Estimated by a model fitted to DFT

ML-r2SCAN+rVV10 gives Ir4Si5 (001) with a NiAl (110) overlayer an ideal work of separation of 3.11 J/m².
ML-r2SCAN+rVV10 gives AlSb (110) with a Co2Al9 (101) overlayer (remark: this method failed a lab check: work of separation) an ideal work of separation of 1.57 J/m².
ML-r2SCAN+rVV10 predicts that Cmcm BaPd(010) on P4/mbm Mo3B2(110) has an ideal work of separation of 1.68 J/m².
ML-r2SCAN+rVV10 gives Pnma Sr3SiO(100) on R-3 BaSnF6(01-12) an ideal work of separation of 1.67 J/m².
ML-r2SCAN+rVV10 predicts that Fm-3m NbC(100) on P21/m MoTe2(001) has an ideal work of separation of 0.83 J/m².
ML-r2SCAN+rVV10 predicts that LaSeF (10-10) with a VIr3 (100) overlayer (remark: this method failed a lab check: work of separation) has an ideal work of separation of 0.99 J/m².
ML-r2SCAN+rVV10 predicts that P-3m1 TiTe2(0001) on Cmcm SrSn(001) has an ideal work of separation of 0.65 J/m².
ML-r2SCAN+rVV10 gives Ta2Ni (101) with a PdGa (100) overlayer an ideal work of separation of 3.83 J/m².
ML-r2SCAN+rVV10 predicts that Ca3Ti2O7 (100) with a BaMoO4 (112) overlayer has an ideal work of separation of 0.92 J/m².
ML-r2SCAN+rVV10 predicts that AgAlSe2 (110) with a TbAs (100) overlayer (remark: this method failed a lab check: work of separation) has an ideal work of separation of 0.72 J/m².
ML-r2SCAN+rVV10 gives TaAs (001) with a PtSi (011) overlayer an ideal work of separation of 3.76 J/m².
ML-r2SCAN+rVV10 predicts that NbAs2 (001) with a TbMg (100) overlayer has an ideal work of separation of 3.6 J/m².
ML-r2SCAN+rVV10 gives Ru(0001) on Li3PO4(010) (lithiophosphate structure) (remark: this method failed a lab check: a work of adhesion's change between two substrates) an ideal work of separation of 0.84 J/m².
ML-r2SCAN+rVV10 predicts that PtSi (011) with a RuB2 (001) overlayer has an ideal work of separation of 3.11 J/m².
ML-r2SCAN+rVV10 predicts that MgGeP2 (110) with an Ag2SiS3 (001) overlayer has an ideal work of separation of 0.55 J/m².
ML-r2SCAN+rVV10 gives Fm-3m NdSb(100) on P6/mmm AlB2(0001) an ideal work of separation of 1.6 J/m².
ML-r2SCAN+rVV10 gives MgSe2 (100) with an AgInTe2 (001) overlayer an ideal work of separation of 0.44 J/m².
ML-r2SCAN+rVV10 predicts that YRh2 (111) with a ScSe (100) overlayer has an ideal work of separation of 2.07 J/m².
ML-r2SCAN+rVV10 gives Pm-3m NiAl(110) on Pnma Sr3GeO(100) (remark: this method failed a lab check: work of separation) an ideal work of separation of 1.32 J/m².
ML-r2SCAN+rVV10 predicts that Pnma TiSi(210) on I-42d CuBSe2(110) (remark: this method failed a lab check: work of separation) has an ideal work of separation of 1.08 J/m².
ML-r2SCAN+rVV10 predicts that Ta2B (211) with a SrNb4O6 (001) overlayer has an ideal work of separation of 2.09 J/m².
ML-r2SCAN+rVV10 gives I-42d CuBS2(101) on Immm RbO(011) an ideal work of separation of 0.68 J/m².
ML-r2SCAN+rVV10 predicts that SiC (100) [F-43m] with a NbAs (001) overlayer (remark: this method failed a lab check: work of separation) has an ideal work of separation of 5.28 J/m².
ML-r2SCAN+rVV10 predicts that Fm-3m Rb2PtCl6(111) on P-3m1 SnSe2(0001) has an ideal work of separation of 0.23 J/m².
ML-r2SCAN+rVV10 gives Y3GaO6 (110) with a TiO2 (101) [P4_2/mnm] overlayer an ideal work of separation of 1.14 J/m².
ML-r2SCAN+rVV10 predicts that P (010) with a TiO2 (101) [I4_1/amd] overlayer has an ideal work of separation of 0.32 J/m².
ML-r2SCAN+rVV10 predicts that Pm-3m MgPd(100) on Fm-3m ZrB12(111) has an ideal work of separation of 3.4 J/m².
ML-r2SCAN+rVV10 predicts that KO (010) with a BaSiF6 (11-20) overlayer has an ideal work of separation of 0.39 J/m².
ML-r2SCAN+rVV10 predicts that I-43m Ca4Al6O13(100) on R3m GeTe(11-20) has an ideal work of separation of 0.52 J/m².
ML-r2SCAN+rVV10 gives ZnAl2O4 (001) (spinel type) with a K (110) overlayer (remark: this method failed a lab check: a work of adhesion's change between two substrates) an ideal work of separation of 0.87 J/m².
ML-r2SCAN+rVV10 predicts that ZrTe (11-20) with a CoPt (001) overlayer has an ideal work of separation of 2.91 J/m².
ML-r2SCAN+rVV10 predicts that HfO2 (010) [Pbca] with a monoclinic BiVO4 (010) overlayer has an ideal work of separation of 2.49 J/m².